formula, symmetry, case, functional, result
Ag2TaV2S6, "P-4m2, tetragonal", -, ML-r2SCAN+rVV10, r2SCAN-BTE orientationally averaged lattice thermal conductivity at 300 K in the isotopically pure limit 1.48 W/m-K
ZnFeTeO4, "Imma, orthorhombic", calculated at 300 K, ML-r2SCAN+U, isotope-pure lattice thermal conductivity (LTC) 5.8 W/m-K
Mg2ZnSb2, "P4_2/nmc, tetragonal", temperature: 300, ML-r2SCAN+rVV10, r2SCAN-BTE orientationally averaged lattice thermal conductivity at 300 K in the isotopically pure limit 1.28 W/m-K
Ag2F5, "P3_221, trigonal", calculated at 300 K, ML-DFT (r2SCAN), isotope-pure lattice thermal conductivity (LTC) 1.42 W/m-K
Sr2UZrO6, "P2_1/c, monoclinic", calculated at 300 K, ML-r2SCAN+U, isotope-pure lattice thermal conductivity (LTC) 3.3 W/m-K
La15Cu3Pb7O41, "P-1, triclinic", calculated at 300 K, ML-DFT (r2SCAN), isotope-pure lattice thermal conductivity (LTC) 2.53 W/m-K
Na4HfGeTe6, "Cmc2_1, orthorhombic", temperature: 300, ML-r2SCAN+rVV10, r2SCAN-BTE orientationally averaged lattice thermal conductivity at 300 K in the isotopically pure limit 0.41 W/m-K
Y2NiGe2S7O, "C222, orthorhombic", calculated at 300 K, ML-DFT (r2SCAN), isotope-pure lattice thermal conductivity (LTC) 1.62 W/m-K